Machine-learning estimates, not calculations

At the ML-r2SCAN+rVV10 level, Ba3As2O8(0001) on a Ca3BiN(110) substrate shows a work of separation (WoS) of 0.79 J/m².
According to ML-r2SCAN+rVV10, WC(11-20) on a SrGeTeO6(0001) substrate (remark: this method failed a lab check: work of separation) has a work of separation (WoS) of 0.97 J/m².
According to ML-r2SCAN+rVV10, the Li2O(110) (antifluorite type)/Bi(0001) interface (remark: this method failed a lab check: a work of adhesion's change between two substrates) has an interfacial cleavage energy of 0.3 J/m².
According to ML-r2SCAN+rVV10, BaSnF6(01-12) on an Ag2BaGeS4(001) substrate has a work of separation (WoS) of 0.41 J/m².
At the ML-r2SCAN+rVV10 level, P63/mmc CuAlO2(10-10) on P4/nmm ThOTe(001) shows a work of separation (WoS) of 0.31 J/m².
At the ML-r2SCAN+rVV10 level, HfTe3(001) on a PtCoO2(11-20) substrate shows a work of separation (WoS) of 1.12 J/m².
According to ML-r2SCAN+rVV10, YCu5(10-10) on a TaSi2(10-11) substrate has a work of separation (WoS) of 2.89 J/m².
At the ML-r2SCAN+rVV10 level, Pm-3m YPd3(100) on I4/m Ti5Te4(100) shows a work of separation (WoS) of 1.63 J/m².
According to ML-r2SCAN+rVV10, Nb2AlC(0001) on a NbAu2(11-20) substrate has a work of separation (WoS) of 4.64 J/m².
According to ML-r2SCAN+rVV10, Nb3Sn(100) on a Sc2S3(001) substrate (remark: this method failed a lab check: work of separation) has a work of separation (WoS) of 1.87 J/m².
According to ML-r2SCAN+rVV10, TiAl3(101) on a Ca2Ge(001) substrate (remark: this method failed a lab check: work of separation) has a work of separation (WoS) of 1.61 J/m².
According to ML-r2SCAN+rVV10, SrGa4(112) on a HgIn(11-20) substrate has a work of separation (WoS) of 1.21 J/m².